Estimates, from a fitted model

For each compound: ML-estimated Debye θ [K]; ML-estimated rigidity modulus [GPa]
Mo₀.₉₉W₀.₀₁ | 454 128
YbBPt3 | 223 65
Ni0.83Au0.17 | 354 68
SbAs₄H₉C₄ | 196 6.2
K₂Ga₂Pt | 188 13.5
Mo₅GeAl₂ | 438 110
Lu₅Ge₂P | 256 54
K₃ScCl₆ | 226 9.3